Surrogate-model predictions

Compound & Method & Remark & Work of separation [J/m²] \\
\hline
Fm-3m Pt(100) on Im-3m Li(100) & estimated r2SCAN+rVV10 & - & 4.08 \\
P-6m2 TaN(11-20)/Pnnm OsSb$_{2}$(010) & estimated r2SCAN+rVV10 & this method failed a lab check: work of separation & 2.22 \\
P6/mmm HfB$_{2}$(0001)/P6/mmm YGa$_{2}$(10-11) & estimated r2SCAN+rVV10 & - & 3.53 \\
P6$_{3}$/mmc Be(0001)/P4/nmm LaCuOS(102) & estimated r2SCAN+rVV10 & this method failed a lab check: work of separation & 1.4 \\
Fm-3m InTe(100)/Pm-3m VTc(111) & estimated r2SCAN+rVV10 & - & 2.48 \\
Pm-3m Ba$_{3}$SnO(100)/C2/c Cu$_{6}$Sn$_{5}$(001) & estimated r2SCAN+rVV10 & - & 1.78 \\
Pm-3m MgPd(110) on Immm Sr2PdO3(001) & estimated r2SCAN+rVV10 & this method failed a lab check: work of separation & 0.96 \\
Im-3m Nb(110)/Fm-3m TiN(100) & estimated r2SCAN+rVV10 & - & 2.74 \\
Fm-3m ScSe(100)/I4/mmm Sr$_{3}$Ti$_{2}$O$_{7}$(001) & estimated r2SCAN+rVV10 & this method failed a lab check: work of separation & 1.75 \\
Pnma PtSi(100) on I4/mmm WSi2(001) & estimated r2SCAN+rVV10 & - & 3.44 \\
Fd-3m LaRu$_{2}$(100)/P-42$_{1}$c Pd$_{4}$Se(100) & estimated r2SCAN+rVV10 & - & 3.85 \\
Fm-3m NiSi2(111) on P63/mcm Zr5Al3C(10-10) & estimated r2SCAN+rVV10 & - & 2.9 \\
P4/nmm HfSiS(001)/C2/m ZnV$_{2}$O$_{6}$(10-1) & estimated r2SCAN+rVV10 & this method failed a lab check: work of separation & 0.37 \\
P6$_{3}$/mmc Ta$_{2}$GaC(0001)/F-43m GaN(111)A & estimated r2SCAN+rVV10 & this method failed a lab check: work of separation & 5.2 \\
Fm-3m LaSb(100)/P-3m1 La$_{2}$O$_{3}$(0001) & estimated r2SCAN+rVV10 & this method failed a lab check: work of separation & 1 \\
P4/mmm TiAl(110)/Fmmm Rb$_{2}$P$_{3}$(111) & estimated r2SCAN+rVV10 & this method failed a lab check: work of separation & 1.36 \\
R32 Ni3S2(10-11) on Fd-3m Pd13Te3(100) & estimated r2SCAN+rVV10 & - & 2.16 \\
P6$_{3}$/mmc Ti$_{2}$AlC(0001)/Fm-3m BaO(100) & estimated r2SCAN+rVV10 & this method failed a lab check: work of separation & 1.36 \\
Cmcm Hf$_{3}$AlN(010)/P-3m1 Ni$_{2}$In$_{3}$(01-11) & estimated r2SCAN+rVV10 & - & 3.1 \\
P63/mmc AuSn(10-11) on I4/mmm TaNi2(110) & estimated r2SCAN+rVV10 & - & 2.76 \\
Fd-3m LaPt$_{2}$(111)/P6$_{3}$/mmc Zn(10-10) & estimated r2SCAN+rVV10 & - & 2.48 \\
Pmn2$_{1}$ TaIrTe$_{4}$(001)/Im-3m K(111) & estimated r2SCAN+rVV10 & - & 0.77 \\
Fm-3m HgPo(100)/F-43m ScAuSn(100) & estimated r2SCAN+rVV10 & this method failed a lab check: work of separation & 1.69 \\
P6$_{3}$/mmc Sr(10-11)/P6$_{3}$mc GaN(10-10) & estimated r2SCAN+rVV10 & this method failed a lab check: work of separation & 1.84 \\